Crystal; Space group; Case; Functional; Remark; Result
Si3As4; P-43m; (100) surface, from the bulk band edges; ML-HSE06; -; electron affinity 4.40 eV
Sc2PdPt3Co4; P-4m2; -; ML-r²SCAN; -; unscreened plasma energy of free electrons 3.83 eV
Fm-3m CaF2(111) on P-3m1 Nd2O3(01-11); -; -; ML-r²SCAN+rVV10 with HSE06 band edges; 4f levels left out; conduction offset (film less substrate) 0.91 eV
Ba2Cu2PuS5; C2/m, no. 12; -; ML-r²SCAN; -; r2SCAN gap without the coupling 0.25 eV
MgIn2SiN4; I-42m, no. 121; -; ML-r²SCAN shifted to the HSE06 gap; -; refractive index at long wavelengths 2.25
RbBePO4; I-4, no. 82; -; ML-r²SCAN shifted to the HSE06 gap; -; refractive index at 589 nm 1.55
MnPd3Ge2; P-62m; -; ML-r²SCAN; -; permittivity at 633 nm (ε1) -0.2
Cr5MnSi2; R-3m; -; ML-r²SCAN; -; interband ε2 (2 eV) 27.5